Surrogate-model predictions

- I41/a BaMoO4(101) on I-42d CuGaS2(101): ML-estimated r2SCAN+rVV10 separation work 0.35 J/m2